Estimates from a network trained on simulations for materials that may not exist (not simulated directly).

Calculations on Rb2 Se8 U1 Y2 Zr1 (P2/m) with ML-r²SCAN+rVV10 yield a CBM effective mass of 4.0 m_e.
With ML-r²SCAN, we obtain for the (101) surface of MgSnAs2 (I-42d) (from the bulk band edges) an E_vac − E_VBM of 4.76 eV.
With ML-r²SCAN, we obtain for the Tl/6H-SiC(0001) contact an interfacial energy of 2.21 J m⁻².
Calculations on a-Si-Y-Ti-O (cation ratio Si:Y:Ti = 51:39:10) with ML-HSE06 (remark: a learned potential made the glass) yield an estimated energy gap including band tails of 4.75 eV.
With ML-r²SCAN+rVV10, we obtain for sodium copper trifluoride (P-1) a mh* of 11.9 m_e.
Calculations on a neutral Au vacancy in Th4AuP2 (P-62m) (Au-rich) with ML-r²SCAN yield a formation enthalpy of 2.03 eV.
Calculations on SrFe2SnO6 (R3) with ML-r²SCAN+U yield a CBM effective mass of 3.3 m_e.
With ML-r²SCAN, we obtain for the interface between Ni3Pb and HfO2 (remark: a learned potential made the glass) a work of separation W_sep without relaxation of 0.49 J m⁻².
Calculations on La(111) bonded to Mg2SiO4(100) (olivine structure) with ML-r²SCAN+rVV10 (remark: this method failed a lab check) yield an ideal work of separation (W_sep) of 1.24 J m⁻².
With ML-r²SCAN+rVV10, we obtain for Cs1 S15 Sb1 Sr9 Y2 (P4/mmm) a B0 of 48.0 GPa.
Calculations on the (1 0 1) surface plane of As4 K1 Na3 Pt4 S8 (P1) with ML-r²SCAN yield a surface energy per unit area of 0.39 J m⁻².
Calculations on Al12 Mn3 Ni5 O31 Zr1 (Cc) with ML-r²SCAN+U yield a mh* of 9.8 m_e.